Task: estimate the ML-hybrid DFT (HSE06) result for amorphous silicon-antimony-selenium (8 at.% Si, 17 at.% Sb and 75 at.% Se) (remark: a learned potential made the glass).
Answer: estimated energy gap excluding band tails 1.80 eV

Task: estimate the ML-hybrid DFT (HSE06) result for amorphous germanium-silicon-tellurium (20 at.% Ge, 25 at.% Si and 55 at.% Te) (remark: a learned potential made the glass).
Answer: estimated energy gap excluding band tails 1.53 eV

Q: What does ML-r²SCAN+D3 give for amorphous gallium-germanium-tellurium-selenium (10 at.% Ga, 52 at.% Ge, 14 at.% Te and 24 at.% Se) (remark: a learned potential made the glass)?
A: The estimated energy gap excluding band tails is 1.27 eV.

Q: What does ML-DFT (r2SCAN) give for a-Si25.8Al7.3La1.7O65.2 (remark: a learned potential made the glass)?
A: The estimated band gap including tail states is 4.50 eV.

Q: What does ML-hybrid DFT (HSE06) give for amorphous Si49Al42Sr9 oxide (remark: a learned potential made the glass)?
A: The estimated band gap including tail states is 5.58 eV.

Q: What does ML-hybrid DFT (HSE06) give for a-La11.4Ta9.7Ti9.4Si3O66.4 (remark: a learned potential made the glass)?
A: The estimated band gap including tail states is 4.65 eV.

Task: estimate the ML-hybrid DFT (HSE06) result for amorphous germanium-silicon-antimony-tellurium (16 at.% Ge, 57 at.% Si, 11 at.% Sb and 16 at.% Te) (remark: a learned potential made the glass).
Answer: estimated energy gap excluding band tails 1.59 eV

Q: What does ML-r²SCAN+D3 give for amorphous arsenic-antimony-selenium (26 at.% As, 21 at.% Sb and 53 at.% Se) (remark: a learned potential made the glass)?
A: The estimated energy gap excluding band tails is 1.52 eV.

Q: What does ML-DFT (r2SCAN) give for a-Si31.2Y4.7O53.9N10.3 (remark: a learned potential made the glass)?
A: The estimated band gap including tail states is 3.87 eV.

Q: What does ML-DFT (r2SCAN) give for a-Mg17.5Si14.9Ti10.2O36.7N20.7 (remark: a learned potential made the glass)?
A: The estimated band gap including tail states is 2.29 eV.

Q: What does ML-hybrid DFT (HSE06) give for a-La20.7Ta10.2Si4.2O64.9 (remark: a learned potential made the glass)?
A: The estimated band gap including tail states is 5.16 eV.

Q: What does ML-DFT (r2SCAN) give for a-Si14.5Al11.5Y11.1O62.9 (remark: a learned potential made the glass)?
A: The estimated band gap including tail states is 4.58 eV.

Task: estimate the ML-DFT (r2SCAN) result for amorphous Si75Ta15La10 oxide (remark: a learned potential made the glass).
Answer: estimated band gap including tail states 4.16 eV

Task: estimate the ML-hybrid DFT (HSE06) result for amorphous gallium-germanium-selenium (42 at.% Ga, 49 at.% Ge and 9 at.% Se) (remark: a learned potential made the glass).
Answer: estimated energy gap excluding band tails 1.74 eV

Task: estimate the ML-hybrid DFT (HSE06) result for amorphous Si75Al19Ta6 oxide (remark: a learned potential made the glass).
Answer: estimated band gap including tail states 5.50 eV

Task: estimate the ML-hybrid DFT (HSE06) result for amorphous germanium-silicon-arsenic-sulfur (5 at.% Ge, 3 at.% Si, 22 at.% As and 70 at.% S) (remark: a learned potential made the glass).
Answer: estimated energy gap excluding band tails 2.95 eV

Q: What does ML-DFT (r2SCAN) give for a-Si29.9Sr4.7Al1.4O58.9N5.1 (remark: a learned potential made the glass)?
A: The estimated band gap including tail states is 3.90 eV.

Task: estimate the ML-hybrid DFT (HSE06) result for amorphous gallium-arsenic-antimony-selenium (12 at.% Ga, 14 at.% As, 19 at.% Sb and 55 at.% Se) (remark: a learned potential made the glass).
Answer: estimated energy gap excluding band tails 2.01 eV

Q: What does ML-hybrid DFT (HSE06) give for amorphous Si47Ta38Y15 oxide (remark: a learned potential made the glass)?
A: The estimated band gap including tail states is 5.08 eV.

Q: What does ML-hybrid DFT (HSE06) give for amorphous As50Ga5Se39S6 (remark: a learned potential made the glass)?
A: The estimated energy gap excluding band tails is 2.00 eV.

Task: estimate the ML-DFT (r2SCAN) result for a-Al26.5Si13.6O45.5N14.4 (remark: a learned potential made the glass).
Answer: estimated band gap including tail states 3.45 eV

Q: What does ML-DFT (r2SCAN) give for a-Si16.1Y14.8Sr12.6O35N21.4 (remark: a learned potential made the glass)?
A: The estimated band gap including tail states is 2.82 eV.

Q: What does ML-DFT (r2SCAN) give for a-Si22.4Y9.9La3.2O64.5 (remark: a learned potential made the glass)?
A: The estimated band gap including tail states is 4.61 eV.

Task: estimate the ML-DFT (r2SCAN) result for amorphous Si40Mg35Al25 oxide (remark: a learned potential made the glass).
Answer: estimated band gap including tail states 4.23 eV